amorphous Al71N29 at 2.397 g/cm³ was studied in ML-r2SCAN+rVV10 (remark: a learned potential made the glass), where its E-modulus equals 155 GPa.
An isolated Rh solute atom in fcc Ge was studied in ML-DFT-r2SCAN, where its solution energy relative to the elemental solute equals -0.5 eV.
the platinum strontium telluride PtSrTe (#29) was studied in ML-DFT-r2SCAN (remark: without LO-TO splitting), where its ω_max(Γ) equals 168 1/cm.
Within ML-DFT-r2SCAN, Sc2Ti4SnBi2 intermetallic (#189) is found to have a bulk elastic modulus of 86 GPa.
Within ML-DFT-r2SCAN, LaZn2Ga4 intermetallic (#65) is found to have a plasma frequency ω_p of 6.1 eV.
LiSiPS (R32) was studied in ML-r2SCANh, where its optical dielectric constant equals 5.5.
Within ML-DFT-r2SCAN, the barium magnesium palladium hydride BaMg3Pd2H8 (#147) is found to have a bulk elastic modulus of 45 GPa.
Within ML-r2SCAN+rVV10, glassy Al0.55Ti0.28Nb0.17O1.81 (remark: a learned potential made the glass) is found to have an E-modulus of 134 GPa.
PrOCl(001) (P4/nmm)/V2B3(111) (Cmcm), coincidence cell 2 was studied in ML-r2SCAN+rVV10 (remark: this method failed a lab check), where its work of separation (WoS) equals 0.6 J/m^2.
the thallium lead thorium sulfide Tl2PbThS4 (#10) was studied in ML-DFT-r2SCAN, where its electron band mass equals 0.5 m_0.
LaGaRh2N4 (P-6c2) was studied in ML-DFT-r2SCAN, where its G-modulus equals 75 GPa.
Within ML-DFT-r2SCAN, the (001) BaSr(CO3)2 surface (#11) (from the bulk band edges) is found to have an IP of 5.7 eV.